Estimated by a model fitted to DFT

{"formula": "P63/mmc Ti2AlN(0001) on Fm-3m Na2Te(110)", "xc": "ML-predicted r2SCAN+rVV10", "remark": "this method failed a lab check: work of separation", "work of separation (WoS) [J/m^2]": 1.38}
{"formula": "tetragonal FePt(001)/orthorhombic BiInO₃(100) junction", "xc": "ML-predicted r2SCAN+rVV10", "remark": "this method failed a lab check: work of separation", "work of separation (WoS) [J/m^2]": 2.53}
{"formula": "CsCl-type TbZn(110)/cubic LaZn(110) junction", "xc": "ML-predicted r2SCAN+rVV10", "work of separation (WoS) [J/m^2]": 1.98}
{"formula": "TiB(210) with a CoAl(110) overlayer", "xc": "ML-predicted r2SCAN+rVV10", "remark": "this method has passed no lab check, and failed one on pairs that react", "interfacial cleavage energy [J/m^2]": 4.46}
{"formula": "orthorhombic IrSi(011)/orthorhombic PdSi(011) junction", "xc": "ML-predicted r2SCAN+rVV10", "work of separation (WoS) [J/m^2]": 3.58}
{"formula": "P63/mmc Li3As(10-10) on Pnma GdScO3(001)", "xc": "ML-predicted r2SCAN+rVV10", "work of separation (WoS) [J/m^2]": 0.88}
{"formula": "I4/mmm In(101) on R-3m RbSmS2(11-20)", "xc": "ML-predicted r2SCAN+rVV10", "remark": "this method failed a lab check: work of separation", "work of separation (WoS) [J/m^2]": 0.67}
{"formula": "BaWO₄(101) with a Ru(0001) overlayer", "xc": "ML-predicted r2SCAN+rVV10", "remark": "this method failed a lab check: a work of adhesion's change between two substrates", "interfacial cleavage energy [J/m^2]": 0.73}
{"formula": "Pm-3m FeCo(110) on P63/mmc CrSb(10-10)", "xc": "ML-predicted r2SCAN+rVV10", "work of separation (WoS) [J/m^2]": 3.16}
{"formula": "trigonal PtSe₂(0001)/tetragonal CoGa₃(100) junction", "xc": "ML-predicted r2SCAN+rVV10", "work of separation (WoS) [J/m^2]": 0.97}
{"formula": "Pmmn Cu3Al(001) on Im-3m V(110)", "xc": "ML-predicted r2SCAN+rVV10", "work of separation (WoS) [J/m^2]": 3.89}
{"formula": "rhombohedral Y₂C(0001)/orthorhombic CaTi₂O₄(010) junction", "xc": "ML-predicted r2SCAN+rVV10", "work of separation (WoS) [J/m^2]": 2.45}